Surrogate-model predictions

Within ML-HSE06, interstitial Cu next to interstitial Na in wurtzite GaN in P63mc is found to have a binding energy of the pair in charge state +3 of -0.73 eV.
Within ML-HSE06, the Ge_Ga substitutional defect directly beside an interstitial Ni atom in zinc-blende GaAs is found to have a Fermi-level-dependent binding energy at mid-gap of 0.06 eV.
Si on In's site next to interstitial C in zinc-blende InP was studied in ML-predicted HSE06, where its binding energy at E_F = the conduction band's bottom equals 1.09 eV.
Al in place of one Hf atom paired with a Sr_Hf substitution in polar orthorhombic HfO2 was studied in estimated HSE06, where its charge-neutral pair binding energy equals 1.45 eV.
Within ML-predicted HSE06, a Mg atom occupying a Ga site beside Li at an In site in InGaZnO4 in P2/m (an ordered alloy) is found to have a binding energy associated with Li_In(0) + Mg_Ga(0) → Li_In–Mg_Ga(0) of 0.66 eV.
Within ML-estimated HSE06, Na at an interstitial site directly beside substitutional W on the Si site in Si2N2O in Cmc21 is found to have a complex binding energy for total charge 0 of 1.5 eV.
Within ML-estimated HSE06, the nearest-neighbour configuration of a single Na atom replacing Si and substitutional B on the Si site in α-quartz SiO2 is found to have a pair binding energy (B_Si(0) + Na_Si(0) → B_Si–Na_Si(0)) of 2.49 eV.
An extra, interstitial Cl atom beside Cu replacing a Si atom in silicon was studied in ML-estimated HSE06, where its Fermi-level-dependent binding energy at the conduction band's bottom equals 1.61 eV.
The Li_Ca-P_Ca complex in fluorite CaF2 was studied in estimated HSE06, where its binding energy (positive if they attract) (Li_Ca(-1) + P_Ca(+3) → Li_Ca–P_Ca(+2)) equals 1.58 eV.
One Mo atom in place of a host In atom immediately neighbouring Hf substituting for Ga in In0.5Ga0.5As, with In and Ga in alternate (001) planes (the real alloy is mostly random) was studied in ML-HSE06, where its binding energy of the pair in charge state +1 equals 0.09 eV.
Within ML-estimated HSE06, the Nb_Al-S_O pair in θ-Al2O3 in C2/m is found to have a E_B (neutral) of 0.49 eV.
Within ML-predicted HSE06, S in place of one As atom next to S substituting for As in zinc-blende BAs is found to have a binding energy with pair and constituents neutral of 1.08 eV.
The nearest-neighbour configuration of I at a site normally held by O and O on the Ge sublattice in quartz-type GeO2 was studied in ML-predicted HSE06, where its binding energy for E_F pinned at the host's own trapped hole's level equals 0.67 eV.
Mn on Y's site next to P on O's site in bixbyite Y2O3 was studied in estimated HSE06, where its pair binding energy at total charge +1 equals 2.32 eV.
Within estimated HSE06, one Na atom in an interstitial position as a nearest neighbour of interstitial Na in cubic BN is found to have a charge-conserving binding energy for Na_i(0) + Na_i(0) + e⁻ → Na_i–Na_i(-1) of 1.23 eV.
A complex of an I atom occupying an O site and substitutional Y on the Zr sublattice in monoclinic ZrO2 was studied in ML-predicted HSE06, where its complex binding energy for total charge 0 equals 0.52 eV.
A complex of B on the Al sublattice and an interstitial Ni atom at nearest-neighbour separation in zinc-blende AlAs was studied in estimated HSE06, where its binding energy, neutral complex from neutral partners equals 0.21 eV.
Within ML-predicted HSE06, Ta at a site normally held by Zr with Na on the Hf sublattice as its nearest neighbour in HfZrO4 in Pc (an ordered alloy) is found to have a binding energy evaluated at mid-gap of 0.69 eV.
One Cl atom in place of a host S atom immediately neighbouring an interstitial O atom in bulk 2H-MoS2 was studied in ML-predicted HSE06, where its fixed-charge binding energy for Cl_S(+1) + O_i(0) → Cl_S–O_i(+1) equals 0.17 eV.
The nearest-neighbour pair of a single F interstitial and the Ge_Zn substitutional defect in B4 ZnO was studied in surrogate HSE06, where its binding energy (positive if they attract) (Fermi level at the conduction band's bottom) equals 0.88 eV.
The Sb_Ga-O_i pair in β-Ga2O3 was studied in estimated HSE06, where its binding energy for Sb_Ga(0) + O_i(-2) → Sb_Ga–O_i(-2) equals 0.8 eV.
An interstitial Mn atom and the Au_Si substitutional defect on neighbouring sites in 4H-SiC was studied in estimated HSE06, where its binding energy in the neutral charge state equals 3.93 eV.
A H_i interstitial beside Y substituting for In in bixbyite In2O3 was studied in ML-estimated HSE06, where its complex binding energy, Y_In(0) + H_i(+1) → Y_In–H_i(+1) equals 0.1 eV.
Within ML-predicted HSE06, the Hf_La-Fe_i complex in hexagonal La2O3 is found to have a Fermi-level-dependent binding energy at the conduction band's bottom of 0.56 eV.